Calculated results with some random noise added

| Formula | Symmetry | Case | Theory | Remark | Result |
|---|---|---|---|---|---|
| monoclinic HfO2 | P21/c | complex of a C_O substitution and a vacant O site | approximate HSE06 | - | Fermi-level-dependent binding energy at the conduction band's bottom 0 eV |
| 4H-SiC | - | first-neighbour pair formed by a single O interstitial and the N_i defect | approximate HSE06 | N_i–O_i can rearrange into a lower defect; N_i can rearrange into a lower defect | E_B (neutral) 1.11 eV |